compound; space group; system; functional; remark; result
Ti0.61Bi0.35Ba0.04Ox glass; -; -; ML-r2SCAN with HSE06's shift; "a learned potential made the glass; this method failed a lab check"; predicted E_Tauc 3.68 eV
Ti9Se2(100) [Pbam] with a ScS(100) [Fm-3m] overlayer, fit 3; -; -; ML-r2SCAN+rVV10; this method failed a lab check; work per unit area to separate the interface into two free surfaces 1.84 J/m²
Ba3GaSb3; Pnma; Sb vacancy (V_{Sb}), in the growth limit that most favours this defect; ML-r2SCAN+rVV10 with HSE06 band edges; further charges may be stable; defect formation energy E^f for a mid-gap Fermi level 1.09 eV
ScAl3(BO3)4; R32; (10-14)-oriented surface, from the bulk band edges; ML-r2SCAN meta-GGA; -; VBM depth below vacuum 7.84 eV
SrLaGa4As4Pd2Ru4; Immm; -; ML-r2SCAN meta-GGA; -; formation energy per atom -0.67 eV atom⁻¹
RbK2CrH6; Pnnm; -; ML-r2SCAN meta-GGA; -; electron effective mass 1.17 m_e
Co(0001) on TiO2(101) (rutile structure); -; -; ML-r2SCAN+rVV10 with HSE06 band edges; -; Schottky barrier to the conduction band 0.54 eV
Sb in Ni at 650 K; -; -; ML-r2SCAN meta-GGA; -; Gibbs free energy of grain boundary segregation -0.74 eV
La2SiO5(−101) covered by Al(001); -; -; ML-r2SCAN+rVV10; this method failed a lab check; reversible work per unit area to separate the interface into two free surfaces 0.95 J/m²
Sc2SSi; Amm2; (001)-oriented surface; an ML model of the study of adsorption in HSE06+D4 (starting from r2SCAN's structures); -; oxygen adsorption energy E_ads at the HSE06-D4 level -1.12 eV
Na2CsAlP2; Ibam; -; ML-DD-r2SCANH; -; predicted bandgap 2.72 eV
Fr2SeBr4; I4/mmm; -; ML-r2SCAN+rVV10; -; hole effective mass mp* 10.6 m_e
Na2BaPuF8; I-4m2; -; ML-HSE06 hybrid DFT; -; predicted bandgap 3.97 eV
YTaO4(11-1) [P2/c] with a CdTe(110) [F-43m] overlayer, fit 3; -; -; ML-r2SCAN+rVV10; this method failed a lab check; work per unit area to separate the interface into two free surfaces 0.37 J/m²
V4GaC3; P63/mmc; -; ML-r2SCAN meta-GGA; -; resistivity ρ at 300 K 33.9 uOhm cm
RhGaF6; R-3; -; ML-HSE06 hybrid DFT; -; high-frequency relative permittivity 2.69
Mg4HfBa7; P-3m1; -; ML-r2SCAN meta-GGA; -; formation energy per atom 0.05 eV atom⁻¹
Ba2MnCu3As4; P-4m2; -; ML-r2SCAN meta-GGA; -; ωp 3.85 eV
CaMg2Al3Ga3O12; Pnma; -; an ML model of an optimally tuned hybrid; -; predicted bandgap 6.86 eV
As–Sb–Se glass (15 at.% As, 40 at.% Sb and 45 at.% Se); -; -; ML-r2SCAN+rVV10; a learned potential made the glass; Young's modulus E 21.4 GPa
Si0.57Al0.29Sc0.14Ox glass; -; -; ML-r2SCAN meta-GGA; a learned potential made the glass; form. energy -3.06 eV atom⁻¹
SrSnO3/Sr0.5Pb0.5TiO3 on LaInO3(001); -; -; an ML model of a dielectric-dependent hybrid+SOC; this method failed a lab check; conduction band discontinuity ΔEc (positive if higher in Sr0.5Pb0.5TiO3) 0.04 eV
B2(SO4)3; C2/c; -; ML-r2SCAN meta-GGA; -; εs 4.56
Fe5Cr2Si3; P4/mmm; -; ML-r2SCAN meta-GGA; -; formation energy per atom -0.14 eV atom⁻¹
Sr3B3SbSi2O14; P321; -; ML-r2SCAN meta-GGA; -; hole effective mass mp* 6.4 m_e
La2SiO5(010) [P21/c] with a BN(110) [F-43m] overlayer; -; -; ML-r2SCAN+rVV10; this method failed a lab check; work per unit area to separate the interface into two free surfaces 1.09 J/m²
Si–As–Te–S glass (21 at.% Si, 20 at.% As, 40 at.% Te and 19 at.% S); -; -; an ML model of a learned potential; -; volumetric mass density 3.89 g cm⁻³
Ca2HfO4; Pbam; V on Hf's site; ML-HSE06 hybrid DFT; further charges may be stable; (0/-) level relative to the valence band maximum 3.08 eV
LiBiSe2; Fd-3m; -; ML-r2SCAN meta-GGA; -; ε∞ (r2SCAN) 10.6
Fe–Si–B–P glass (63 at.% Fe, 16 at.% Si, 17 at.% B and 4 at.% P); -; -; ML-r2SCAN meta-GGA; a learned potential made the glass; volumetric mass density 6.66 g cm⁻³
Sc on an In2AsP(110) substrate; -; -; ML-r2SCAN meta-GGA; -; γ_int -3.47 J/m²
Fe–Ni–Zr glass (72 at.% Fe, 22 at.% Ni and 6 at.% Zr); -; -; ML-r2SCAN meta-GGA; a learned potential made the glass; energy of formation from the elements 0.05 eV atom⁻¹